Machine-learning estimates, not calculations

When a nearest-neighbor pair of Cu in place of one Hf atom and Ca replacing a Hf atom in baddeleyite-type HfO2 is calculated with ML-predicted HSE06, the pair binding energy at total charge -2 is 1.09 eV.